Estimates, from a fitted model

Each compound, then its ML-estimated static dielectric constant ε_s
Br4 Hg1 K2 is 7.9
La1 Nb1 O6 Sr2 is 33
Ga1 I6 Ru1 is 6.6
Li1 O4 Ta1 Zn1 is 15
As1 Eu3 S3 is 13
H12 N6 Na4 Zn1 is 5.9
Ni0.3Mg0.7O is 9
Al0.93B0.07N is 10
Ti0.58Sn0.42PbO3 is 736
Cu1 O3 Rb7 is 9
Na4Mg6S5O18 is 7.0
Li0.8Ag0.2F is 7.7